ML-r²SCAN gives FePt5 (space group Cmmm) a phonon-limited resistivity at 300 K of 11.5 μΩ cm.
ML-r²SCAN gives Ca3Sc3Ti12P8N8 (space group P-31m) a phonon-limited resistivity at 300 K of 60 μΩ cm.
ML-r²SCAN predicts that Ru3Te2 (space group R-3m) has a phonon-limited resistivity at 300 K of 53 μΩ cm.
ML-r²SCAN predicts that Cu3Tc2Ru3 (space group P-62m) has a phonon-limited resistivity at 300 K of 27.5 μΩ cm.